Estimated by a model fitted to DFT

monoclinic HfO2, Be_Hf-F_i complex by surrogate HSE06 (remark: shallow levels aren't counted) => ε(-1/-3) measured down from the conduction band edge 3.34 eV
bixbyite In2O3 in Ia-3, 1NN complex of an interstitial F atom with the Cd-on-In substitution by ML-estimated HSE06 (remark: shallow levels aren't counted) => depth of the -1/-2 level below the CBM 1.06 eV
bixbyite Sc2O3, Cl-on-O substitution immediately neighbouring a single Ti atom replacing Sc by estimated HSE06 (remark: shallow levels aren't counted) => charge transition level (+4/+2) below the conduction band minimum 5.61 eV
rutile GeO2, Cr_i-K_i pair by ML-HSE06 (remark: shallow levels aren't counted) => +3/+2 level below the conduction band minimum 1.5 eV
zircon, ZrSiO4, nearest-neighbour pair of Mg substituting for Si and the Zr vacancy by ML-predicted HSE06 (remark: shallow levels aren't counted) => -1/-2 level below the conduction band minimum 4.5 eV
crystalline InGaZnO4, with Ga and Zn ordered in rows, Ag on In's site next to Na on Zn's site by estimated HSE06 (remark: shallow levels aren't counted) => ε(+1/0) measured down from the conduction band edge 2.77 eV
2H-MoS2 in P63/mmc, F_S-Ge_Mo complex by ML-estimated HSE06 (remark: shallow levels aren't counted) => transition level below conduction band (-1/-2) 0.02 eV
cubic Y2O3, W on Y's site next to interstitial O by ML-estimated HSE06 (remark: shallow levels aren't counted) => energy of the +1/0 transition below the conduction band bottom 2.65 eV
monoclinic ZrO2 in P21/c, Li_Zr-F_i complex by ML-predicted HSE06 (remark: shallow levels aren't counted) => distance of the -2/-4 level below the conduction band 2.77 eV
alpha-GaN, In on Ga's site next to Ni on Ga's site by surrogate HSE06 (remark: shallow levels aren't counted) => E_C − ε(+1/0) 3.04 eV